Approximate values from a learned model (not first-principles results).

SbSi15F64 (space group No. 215) by ML-r²SCAN -> electron band mass 8.5 m_0
Ti3OsC4 (space group R-3m), (01-18) surface by ML-r²SCAN -> workfunction 4.32 eV
Zr4SnC5 (space group No. 12) by ML-r²SCAN -> modulus of elasticity in shear 150 GPa
Mg30Zn8ZrO40 (space group P3) by ML-r²SCAN -> static dielectric constant κ 12.1